Values estimated by a neural network:

Within ML-r2SCAN meta-GGA, the (0001) surface of Fr2TcF6 [P-3m1] (from the bulk band edges) is found to have an ionization potential (IP) of 5.27 eV. Within ML-HSE06 hybrid DFT, the (110) facet of Y₃Ga₃Cr₂O₁₂ [#230] (from the bulk band edges) is found to have an ionization potential (IP) of 6.80 eV. Within ML-r2SCAN meta-GGA, the (110) facet of CdAu₂GeS₄ [#33] (from the bulk band edges) is found to have an ionization potential (IP) of 6.04 eV. The (110) surface of Cu2FeNbO6 [Fm-3m] (from the bulk band edges) was studied in ML-r2SCAN+U, where its ionization potential (IP) equals 6.64 eV. The (0001) facet of CaIrF₆ [#148] (from the bulk band edges) was studied in ML-HSE06 hybrid DFT, where its ionization potential (IP) equals 8.92 eV. The (10-10) facet of La₃ScAl₂O₉ [#165] (from the bulk band edges) was studied in ML-HSE06 hybrid DFT, where its ionization potential (IP) equals 5.40 eV. The (100) facet of LaFeO₂S [#99] (from the bulk band edges) was studied in ML-HSE06 hybrid DFT, where its ionization potential (IP) equals 5.59 eV. The (11-20) facet of Ca₃SbN [#194] (from the bulk band edges) was studied in ML-HSE06 hybrid DFT, where its ionization potential (IP) equals 2.19 eV. The (100) facet of Ga₂GeO₅ [#141] (from the bulk band edges) was studied in ML-r2SCAN meta-GGA, where its ionization potential (IP) equals 7.95 eV. Within ML-HSE06 hybrid DFT, the (10-10) facet of CaLiSb [#186] (from the bulk band edges) is found to have an ionization potential (IP) of 2.68 eV. Within ML-r2SCAN meta-GGA, the (012) surface of Sr2BiGeO6 [P-1] (from the bulk band edges) is found to have an ionization potential (IP) of 5.08 eV. The (110) facet of Sr₂SiO₄ [#64] (from the bulk band edges) was studied in ML-HSE06 hybrid DFT, where its ionization potential (IP) equals 5.85 eV. Within ML-HSE06 hybrid DFT, the (101) surface of K3SbO4 [P2/c] (from the bulk band edges) is found to have an ionization potential (IP) of 4.74 eV. The (530) facet of MgBe₂Te₃ [#36] (from the bulk band edges) was studied in ML-HSE06 hybrid DFT, where its ionization potential (IP) equals 5.86 eV. Within ML-r2SCAN+rVV10, the (10-10) facet of MgTe [#181] (from the bulk band edges) is found to have an ionization potential (IP) of 5.63 eV. Within ML-r2SCAN meta-GGA, the (0001) surface of CaMg2As2 [P-3m1] (from the bulk band edges) is found to have an ionization potential (IP) of 3.70 eV. The (010) facet of CaSe₂O₅ [#14] (from the bulk band edges) was studied in ML-HSE06 hybrid DFT, where its ionization potential (IP) equals 7.90 eV. Within ML-r2SCAN meta-GGA, the (110) facet of ordered Sn₀.₂₅Ge₀.₅Si₀.₂₅ [#122] (from the bulk band edges) is found to have an ionization potential (IP) of 4.76 eV. Within ML-HSE06 hybrid DFT, the (001) facet of Tl₂Cu(SeO₃)₂ [#12] (from the bulk band edges) is found to have an ionization potential (IP) of 5.80 eV. Within ML-HSE06 hybrid DFT, the (301) facet of FeCrO₂F₂ [#15] (from the bulk band edges) is found to have an ionization potential (IP) of 7.78 eV. The (211) facet of BaSrMnWO₆ [#216] (from the bulk band edges) was studied in ML-HSE06 hybrid DFT, where its ionization potential (IP) equals 4.97 eV. The (10-1) facet of Ba₂Mn(BO₃)₂ [#12] (from the bulk band edges) was studied in ML-HSE06 hybrid DFT, where its ionization potential (IP) equals 4.65 eV. Within ML-HSE06 hybrid DFT, the (11-20) facet of GaAlSiO₄ [#161] (from the bulk band edges) is found to have an ionization potential (IP) of 7.35 eV. The (001) surface of NaLaGa4S8 [Fddd] (from the bulk band edges) was studied in ML-HSE06 hybrid DFT, where its ionization potential (IP) equals 5.71 eV.